Estimated by a model fitted to DFT

| Formula | Method | Remark | Result |
|---|---|---|---|
| C15 YPt2(110)/tetragonal CdZnTe2(100) [zincblende (110)] interface | ML-estimated r2SCAN+rVV10 | this method failed a lab check: work of separation | work of interfacial separation 1.29 J/m² |
| film of osmium(0001) on cubic perovskite-type SrVO3(110) | ML-estimated r2SCAN+rVV10 | this method has passed no lab check, and failed one on pairs that react | work of separation (WoS) 1.42 J/m² |
| P-3m1 Sm2O2S(0001) on C2/m Y2Si2O7(110) | ML-estimated r2SCAN+rVV10 | - | work of interfacial separation 1.75 J/m² |
| cubic niobium monoxide (110)/tetragonal copper indium diselenide (110) interface | ML-estimated r2SCAN+rVV10 | this method failed a lab check: work of separation | work of interfacial separation 2.16 J/m² |